Estimated by a model fitted to DFT

Task: estimate the ML-estimated HSE06 result for the nearest-neighbour configuration of the Li_i defect and one Co atom in an interstitial position in germanium.
Answer: energy released by the reaction Co_i(+1) + Li_i(+1) → Co_i–Li_i(+2) -0.18 eV

Task: estimate the ML-HSE06 result for interstitial Co next to interstitial K in cubic InP (F-43m).
Answer: binding energy (positive if they attract) (between neutral defects) -0.18 eV

Task: estimate the ML-predicted HSE06 result for As on Ti's site next to P on Sr's site in tetragonal SrTiO3.
Answer: binding energy (positive if they attract) (between neutral defects) 0.78 eV

Q: What does ML-predicted HSE06 give for a complex of C substituting for O and an extra Cr atom between lattice sites at nearest-neighbour separation in wurtzite ZnO?
A: The binding energy (positive if they attract) (C_O(0) + Cr_i(+2) → C_O–Cr_i(+2)) is 1.8 eV.